compound & symmetry & system & method & surface energy [J/m2] \\
\hline
RaPbO3 & Pm-3m & (310) surface & ML-r2SCAN+rVV10 & 1.15 \\
SrNiP2 & Cmcm & (131) surface & ML-DFT-r2SCAN & 0.78 \\
Sn$_{11}$Sr (001) surface & No. 141 & - & ML-DFT-r2SCAN & 0.45 \\
CFe$_{2}$SiZr (112) surface & No. 63 & - & ML-DFT-r2SCAN & 1.96 \\
F$_{6}$HfZn (211) surface & No. 225 & - & ML-DFT-r2SCAN & 0.59 \\
K$_{2}$S$_{5}$Zn$_{2}$Zr (101) surface & No. 36 & - & ML-r2SCAN+rVV10 & 0.53 \\
Ba6Au2NS & P-42m & (110) surface & ML-r2SCAN+rVV10 & 0.44 \\
ClEuO$_{3}$Te (110) surface & No. 62 & - & ML-r2SCAN+rVV10 & 0.46 \\
Cu$_{3}$Ni$_{2}$ (100) surface & No. 83 & - & ML-DFT-r2SCAN & 2.05 \\
CuPd$_{3}$Sr$_{2}$ (10-10) surface & No. 194 & - & ML-DFT-PBEsol & 0.98 \\
Zr3Se4 & P63/m & (21-30) surface & ML-DFT-r2SCAN & 0.74 \\
Li2PdAlAs2 & I-42d & (112) surface & ML-DFT-r2SCAN & 0.67 \\
Au$_{6}$Ca$_{3}$Rh$_{2}$Sb$_{6}$Sr$_{8}$ (010) surface & No. 11 & - & ML-r2SCAN+rVV10 & 0.85 \\
AlNbPt (210) surface & No. 62 & - & ML-DFT-r2SCAN & 2.07 \\
Sc5Si6 & Cmcm & (150) surface & ML-DFT-r2SCAN & 1.24 \\
RbIrTe3 & P21/m & (10-1) surface & ML-r2SCAN+rVV10 & 0.35 \\
F$_{3}$ISi (001) surface & No. 4 & - & ML-r2SCAN+rVV10 & 0.08 \\
strontium metavanadate (SrV$_{2}$O$_{6}$) & No. 15 & (100) surface & ML-DFT-r2SCAN & 0.41 \\
Cr$_{3}$Ir$_{7}$ (201) surface & No. 12 & - & ML-DFT-r2SCAN & 2.92 \\
Ga$_{2}$NbY (001) surface & No. 115 & - & ML-DFT-r2SCAN & 1.29 \\
Cu$_{5}$Ge$_{2}$Hf$_{2}$Mg$_{4}$Y$_{3}$ (20-21) surface & No. 164 & - & ML-DFT-r2SCAN & 1.32 \\
LuPdIn & Pnma & (100) surface & ML-DFT-r2SCAN & 1.30 \\
CdTe$_{2}$Y$_{3}$ (001) surface & No. 71 & - & ML-r2SCAN+rVV10 & 0.81 \\
SiV$_{9}$ (10-10) surface & No. 166 & - & ML-DFT-r2SCAN & 2.58 \\
FeGa2SnO6 & P1 & (1-10) surface & ML-r2SCAN+U & 1.17 \\
CsLiS$_{3}$Zr (152) surface & No. 63 & - & ML-r2SCAN+rVV10 & 0.49 \\
AuNa$_{2}$Pd$_{9}$ (112) surface & No. 123 & - & ML-DFT-r2SCAN & 1.17 \\
NNbZn (001) surface & No. 6 & - & ML-DFT-PBEsol & 1.16 \\
Sr2AlNbO6 & Fm-3m & (331) surface & ML-DFT-r2SCAN & 1.55 \\
Mn$_{2}$O$_{5}$Si (1-10) surface & No. 2 & - & ML-r2SCAN+U & 0.92 \\
Ge$_{3}$N$_{4}$Nb$_{2}$Ta$_{3}$ (0001) surface & No. 164 & - & ML-DFT-r2SCAN & 0.56 \\
S$_{4}$TeY$_{5}$ (100) surface & No. 12 & - & ML-DFT-r2SCAN & 0.56 \\